Surrogate-model predictions

ML-r2SCAN+rVV10 gives P-3m1 Ag2F(10-10) on Pm-3m CoAl(110) a work of separation of 2.15 J/m². ML-r2SCAN+rVV10 predicts that a film of Ce (001) on N-terminated Ta2N (−12−11) (remark: this method has passed no lab check, and failed one on pairs that react) has a work of separation of 2.98 J/m². ML-r2SCAN+rVV10 predicts that Pnma Pt3Ge2(101) on P63/mmc Ti(0001) has a work of separation of 4.35 J/m². ML-r2SCAN+rVV10 gives R-3m PdCoO2(01-12) on P212121 BaSiO3(001) (remark: this method failed a lab check: work of separation) a work of separation of 0.76 J/m². ML-r2SCAN+rVV10 gives the TiSi2 (111) (Fddd)/cubic RbBr (100) interface (remark: this method failed a lab check: work of separation) a work of separation of 0.31 J/m². ML-r2SCAN+rVV10 predicts that the monoclinic YTaO4 (010)/monoclinic B4C (010) interface has a work of separation of 1.73 J/m². ML-r2SCAN+rVV10 gives the cubic Li3Sb (111)/cubic AlAs (111)A interface a work of separation of 1.1 J/m². ML-r2SCAN+rVV10 gives the orthorhombic BeO2H2 (001)/orthorhombic RuAs2 (101) interface a work of separation of 0.79 J/m². ML-r2SCAN+rVV10 predicts that the W (110) (Im-3m)/trigonal Ti2O (10-10) interface has a work of separation of 5.34 J/m². ML-r2SCAN+rVV10 predicts that the hexagonal MoN (10-10)/cubic ScPd3 (100) interface has a work of separation of 3.59 J/m². ML-r2SCAN+rVV10 predicts that the cubic TiN (100)/cubic HoMg (100) interface has a work of separation of 1.99 J/m². ML-r2SCAN+rVV10 predicts that Mo(110) on CeO2(110) (fluorite structure) (remark: this method failed a lab check: a work of adhesion's change between two substrates) has a work of separation of 2.27 J/m². ML-r2SCAN+rVV10 gives the cubic Ni (100)/cubic CaF2 (111) interface (remark: this method failed a lab check: work of separation) a work of separation of 0.58 J/m². ML-r2SCAN+rVV10 gives the cubic RuAl (111)/orthorhombic TaIrTe4 (001) interface a work of separation of 1.83 J/m². ML-r2SCAN+rVV10 predicts that a film of Li (110) on MgF2 (100) (remark: this method failed a lab check: a work of adhesion's change between two substrates) has a work of separation of 0.6 J/m².